ML estimates for real and hypothetical materials (not simulated directly).

When amorphous Sn46Zn28Al26 oxide is calculated with ML-r2SCAN+rVV10 (remark: a learned potential made the glass), the tensile modulus is 128 GPa.

When MgSeO$_4$ (space group Cmcm) is calculated with ML-r2SCAN meta-GGA, the electron effective mass is 0.52 m₀.

When a neutral oxygen vacancy (V$_{\mathrm{O}}$) in B$_4$As$_2$O$_9$ (space group P3) (O-rich) is calculated with ML-r2SCAN meta-GGA, the formation energy E$_f$ is 4.45 eV.

When ZnGaFe$_{16}$Cu$_3$Pd$_4$ (space group P3m1) is calculated with ML-r2SCAN+rVV10, the bulk modulus is 167 GPa.

When Sc$_2$Mo$_3$O$_{12}$ (space group R-3c) (at 300 K) is calculated with ML-r2SCAN meta-GGA, the lattice thermal conductivity without isotope scattering is 1.23 W/mK.

When tin at the bismuth position (Sn$_{\mathrm{Bi}}$) in Bi$_2$OS$_2$ (space group P2$_1$/c) is calculated with ML-r2SCAN with HSE06 band edges (remark: further charges may be stable), the transition level ε(+/0) measured from the VBM is 0.85 eV.

When a neutral Te vacancy in Ba4Al2Te2S5 (space group P4/mbm) (Te-rich) is calculated with ML-r2SCAN+rVV10, the formation energy E$_f$ is 3.20 eV.

When Ga$_2$VO$_4$ (space group Imma) is calculated with ML-r2SCAN+U, the predicted band-gap energy is 0.00 eV.

When the Mg$_{24}$Zn$_4$Ni$_3$GeO$_{32}$(001) surface (space group I4/mmm) (from the bulk band edges) is calculated with ML-HSE06 hybrid DFT, the ionization potential is 4.12 eV.

When a stack with a mixed oxide of dysprosium (75%) and cerium (25%) between amorphous SiO$_2$ and amorphous HfO$_2$ is calculated with ML-r2SCAN meta-GGA (remark: a learned potential made the glass; this method failed a lab check; the HfO2 is largely crystalline), the ΔV$_{th}$ is -0.437 V.

We ran ML-HSE06 hybrid DFT on MnAlCoSbO$_6$ (space group P2$_1$/c) and found that its clamped-ion dielectric permittivity ε(∞) is 3.82.

We ran ML-r2SCAN meta-GGA on ordered Mg$_{0.125}$Zn$_{2.875}$Ru (space group Cm) and found that its predicted band-gap energy is 0.00 eV.

We ran ML-r2SCAN meta-GGA on a neutral nickel vacancy (V$_{\mathrm{Ni}}$) in SrNiGe$_3$ (space group I-4m2) (Ni-rich) and found that its formation energy E$_f$ is 0.97 eV.

When Se on Sr's site in MgSrSe2 (space group P3m1) is calculated with ML-r2SCAN+rVV10 with HSE06 band edges (remark: further charges may be stable), the transition level ε(+/0) measured from the VBM is 0.79 eV.

We ran ML-r2SCAN meta-GGA on Ta$_5$Sb$_4$ on an InAlP$_2$ (001) substrate and found that its areal energy density of the interface is 0.85 J/m2.

We ran ML-r2SCAN meta-GGA on Na$_3$YN$_2$ (space group P-3m1) and found that its E$_{form}$ is -0.52 eV atom⁻¹.

We ran ML-r2SCAN meta-GGA on Ti$_3$B$_2$O (space group Cmmm) and found that its bulk modulus is 222 GPa.

When Ba in dilute solid solution in Pt is calculated with ML-r2SCAN meta-GGA, the ΔH$_{sol}$ (elemental solute reference) is 1.43 eV.

When ZrB$_2$ (10-11) [P6/mmm] on top of CaO (100) [Fm-3m] is calculated with ML-r2SCAN+rVV10 with HSE06 band edges (remark: this method failed a lab check), the n-type SBH is 2.00 eV.

We ran ML-r2SCAN meta-GGA on a stack with a mixed oxide of lead (50%) and promethium (50%) between amorphous SiO$_2$ and amorphous HfO$_2$ (remark: a learned potential made the glass; this method failed a lab check; the HfO2 is largely crystalline) and found that its ΔV$_{th}$ is -0.764 V.

When amorphous Hf51Sn32B17 oxide is calculated with ML-r2SCAN with HSE06's shift (remark: a learned potential made the glass; this method failed a lab check), the predicted E$_g$ (Tauc) is 4.18 eV.

We ran ML-r2SCAN meta-GGA on Sr$_3$LaEu$_2$Si$_{12}$ (space group P-6m2) and found that its bulk modulus is 63 GPa.

When monolayer MoS$_2$ on a W (100) electrode is calculated with ML-r2SCAN+rVV10, the unrelaxed work of separation W$_{sep}$ is 2.83 J/m2.

We ran ML-r2SCAN with HSE06's shift on amorphous Sb$_{23}$Se$_{77}$ (remark: a learned potential made the glass; this method failed a lab check) and found that its predicted E$_g$ (Tauc) is 1.21 eV.

When a hydrogen interstitial defect (H$_{\mathrm{i}}$) in CaLa$_2$O$_4$ (space group I-42d) (in the growth that favours it most) is calculated with ML-r2SCAN with HSE06 band edges (remark: further charges may be stable), the formation energy ΔE$_f$ with the Fermi level at the center of the bandgap is 0.89 eV.

We ran ML-r2SCAN+rVV10 on P21/m HfSe3(001) on Fm-3m TiN(100) (remark: this method failed a lab check) and found that its W$_{sep}$ is 1.01 J/m2.

When MgAlSn2 (space group Cmcm) is calculated with ML-r2SCAN meta-GGA, the plasma energy ħω_p is 7.09 eV.

When the BiY$_{0.75}$Al$_{0.25}$O$_3$/Bi$_{0.5}$Y$_{0.5}$ScO$_3$ interface, coherently strained to (001)-oriented LaScO$_3$ is calculated with an ML model of a dielectric-dependent hybrid + spin-orbit coupling (remark: this method failed a lab check), the conduction band step from BiAl$_{0.25}$Y$_{0.75}$O$_3$ to Y$_{0.5}$Bi$_{0.5}$ScO$_3$ is 0.50 eV.

When a native scandium interstitial (Sc$_{\mathrm{i}}$) in Sc$_2$S$_3$ (space group Fddd) is calculated with ML-HSE06 hybrid DFT (remark: further charges may be stable), the transition level ε(+/0) measured from the VBM is 1.98 eV.

When Mg$_4$Zr$_8$In$_{15}$Ga$_3$ (space group R3m) is calculated with ML-r2SCAN meta-GGA, the G is 43.8 GPa.

When Ge in dilute solid solution in Pd is calculated with ML-r2SCAN meta-GGA, the ΔH$_{sol}$ (elemental solute reference) is -1.45 eV.

We ran ML-r2SCAN with HSE06's shift on amorphous As$_{47}$Se$_{40}$Zr$_{13}$ (remark: a learned potential made the glass; this method failed a lab check) and found that its predicted E$_g$ (Tauc) is 1.34 eV.